Zn9Cd6B3O13F13 (Cmcm) was studied in ML-r2SCAN meta-GGA, where its single-crystal elastic constant C66 equals 30.8 GPa.

Within ML-r2SCAN meta-GGA, Na2ZnGeS4 (Pc) is found to have a single-crystal elastic constant C66 of 12.3 GPa.

monoclinic RbCuAlP2O8 (P21/c) was studied in ML-r2SCAN meta-GGA, where its single-crystal elastic constant C66 equals 40.7 GPa.

orthorhombic Al5Rh3 (Cmmm) was studied in ML-r2SCAN meta-GGA, where its single-crystal elastic constant C66 equals 94.7 GPa.

tetragonal PdAgAlLa2 (P4/nbm) was studied in ML-r2SCAN meta-GGA, where its single-crystal elastic constant C66 equals 24.2 GPa.

monoclinic BiCu2Ga3Sr2Ba6 (C2/c) was studied in ML-r²SCAN+rVV10, where its single-crystal elastic constant C66 equals 11.6 GPa.

tetragonal Ga7Pt2Sc (I4/mmm) was studied in ML-r2SCAN meta-GGA, where its single-crystal elastic constant C66 equals 33.5 GPa.

orthorhombic CoYbMgO4 (Pbcn) was studied in ML-r²SCAN+U, where its single-crystal elastic constant C66 equals 92.0 GPa.

Within ML-r2SCAN meta-GGA, orthorhombic RuNiMoSc (Pmmm) is found to have a single-crystal elastic constant C66 of 86.0 GPa.

TaMo7Ge8Si8 (P4mm) was studied in ML-r2SCAN meta-GGA, where its single-crystal elastic constant C66 equals 180.4 GPa.

Tl4ZnFe9Bi3Pb (Cmce) was studied in ML-r2SCAN meta-GGA, where its single-crystal elastic constant C66 equals 23.7 GPa.

tetragonal IrGdGe3 (I4mm) was studied in ML-r2SCAN meta-GGA, where its single-crystal elastic constant C66 equals 50.0 GPa.

tetragonal Pt3VY2Sb4 (P-4m2) was studied in ML-r2SCAN meta-GGA, where its single-crystal elastic constant C66 equals 32.0 GPa.

Within ML-r2SCAN meta-GGA, Sc5GeSb2 (Pnma) is found to have a single-crystal elastic constant C66 of 52.2 GPa.

Within ML-r2SCAN meta-GGA, Pd6SnTe (P4/mmm) is found to have a single-crystal elastic constant C66 of 46.6 GPa.

tetragonal LaCaS2F (P4/nmm) was studied in ML-r2SCAN meta-GGA, where its single-crystal elastic constant C66 equals 40.8 GPa.

triclinic Zn3GeTe2F6 (P-1) was studied in ML-r2SCAN meta-GGA, where its single-crystal elastic constant C66 equals 19.1 GPa.

Within ML-r2SCAN meta-GGA, orthorhombic AlPdLa (Pnma) is found to have a single-crystal elastic constant C66 of 27.9 GPa.

Within ML-r2SCAN meta-GGA, tetragonal InPd5Sc (P4/mmm) is found to have a single-crystal elastic constant C66 of 68.3 GPa.

tetragonal TaHfSi6 (P4/mmm) was studied in ML-r2SCAN meta-GGA, where its single-crystal elastic constant C66 equals 159.0 GPa.

monoclinic CaSr2Pb3S6 (C2/m) was studied in ML-r²SCAN+rVV10, where its single-crystal elastic constant C66 equals 30.7 GPa.

Within ML-r2SCAN meta-GGA, monoclinic Ti3Bi3YO12 (Pc) is found to have a single-crystal elastic constant C66 of 67.8 GPa.

monoclinic In2Ag2Te3S (C2) was studied in ML-r²SCAN+rVV10, where its single-crystal elastic constant C66 equals 19.1 GPa.

monoclinic TaSn2Te6 (C2/m) was studied in ML-r²SCAN+rVV10, where its single-crystal elastic constant C66 equals 15.3 GPa.